Surrogate-model predictions

crystal & functional & remark & W_sep [J m⁻²] \\
\hline
film of CoGa3 (001) on ErNiSb (110) & ML-estimated r2SCAN+rVV10 & this method failed a lab check: work of separation & 2.34 \\
film of Yb (111) on HfIr3 (110) & ML-estimated r2SCAN+rVV10 & - & 3.47 \\
P63/mmc Ta4AlC3(0001) on P-3m1 Tm2O2S(0001) & ML-estimated r2SCAN+rVV10 & this method failed a lab check: work of separation & 2.41 \\
Cmcm ScGe2(010) on P6/mmm TaB2(10-11) & ML-estimated r2SCAN+rVV10 & - & 2.24 \\
Pm-3m Ca3BiN(110) on F-43m GaAs(110) & ML-estimated r2SCAN+rVV10 & - & 0.81 \\
In (101)/V2C (111) interface & ML-estimated r2SCAN+rVV10 & this method has passed no lab check, and failed one on pairs that react & 2.46 \\
film of Si (110) on AgGaS2 (110) & ML-estimated r2SCAN+rVV10 & - & 1.58 \\
film of Ba2BiSbO6 (0001) on CuAlS2 (101) & ML-estimated r2SCAN+rVV10 & - & 0.56 \\
Sr (111)/Ti2N (110) interface & ML-estimated r2SCAN+rVV10 & this method has passed no lab check, and failed one on pairs that react & 1.62 \\
film of hexagonal Co (10-10) on BaAgSb (10-10) & ML-estimated r2SCAN+rVV10 & this method failed a lab check: work of separation & 1.49 \\
I4/mmm TiAl3(112) on I4/mmm Gd2BiO2(001) & ML-estimated r2SCAN+rVV10 & - & 2.01 \\
film of ilmenite-type CaSnO3 (01-12) on CuGaS2 (101) & ML-estimated r2SCAN+rVV10 & - & 1.06 \\
film of Pd2Si (10-10) on AlInP2 (100) [zincblende (110)] & ML-estimated r2SCAN+rVV10 & this method failed a lab check: work of separation & 1.92 \\
film of VIr3 (111) on Mg2Si (111) & ML-estimated r2SCAN+rVV10 & this method failed a lab check: work of separation & 2.57 \\
film of Ti (10-10) on CaMg2Sb2 (10-11) & ML-estimated r2SCAN+rVV10 & this method failed a lab check: work of separation & 1.72 \\
film of Sb2Te (0001) on BaSiN2 (010) & ML-estimated r2SCAN+rVV10 & this method failed a lab check: work of separation & 0.46 \\
film of Sr2Si (100) on B (01-12) & ML-estimated r2SCAN+rVV10 & - & 2.34 \\
film of Bi2O2Se (101) on cubic ZnS (111)A & ML-estimated r2SCAN+rVV10 & - & 0.59 \\
film of Au (100) on Gd2BiO2 (001) & ML-estimated r2SCAN+rVV10 & - & 2.7 \\
film of K2PtCl4 (001) on Si2CN4 (100) & ML-estimated r2SCAN+rVV10 & - & 0.25 \\
Pm-3n W(100) on P4/nmm ZrSiSe(001) & ML-estimated r2SCAN+rVV10 & - & 2.17 \\
film of ZnSiO3 (110) on Sm2O2Te (103) & ML-estimated r2SCAN+rVV10 & - & 1.1 \\
film of Pt3Ge2 (100) on AlF3 (11-20) & ML-estimated r2SCAN+rVV10 & this method failed a lab check: work of separation & 0.39 \\
film of Nb3Si2 (100) on YCu5 (10-10) & ML-estimated r2SCAN+rVV10 & - & 3.25 \\
film of Pd3Te2 (010) on ZnAl2O4 (100) & ML-estimated r2SCAN+rVV10 & this method failed a lab check: work of separation & 1.05 \\
film of NdSF (001) on SrTiN2 (001) & ML-estimated r2SCAN+rVV10 & - & 1.05 \\
P41212 TeO2(101) on P3121 AlAsO4(0001) & ML-estimated r2SCAN+rVV10 & - & 1.23 \\
film of LuVO4 (100) on Tl2PtCl6 (111) & ML-estimated r2SCAN+rVV10 & - & 0.46 \\
film of P2O5 (100) on K2PtCl6 (110) & ML-estimated r2SCAN+rVV10 & - & 0.19 \\
film of NbGe2 (10-10) on AlAs (110) & ML-estimated r2SCAN+rVV10 & this method failed a lab check: work of separation & 1.44 \\
film of hexagonal Co (10-10) on DyCl3 (010) & ML-estimated r2SCAN+rVV10 & this method failed a lab check: work of separation & 0.67 \\
Pnnm CaBr2(110) on P3121 AlPO4(0001) & ML-estimated r2SCAN+rVV10 & - & 1.06 \\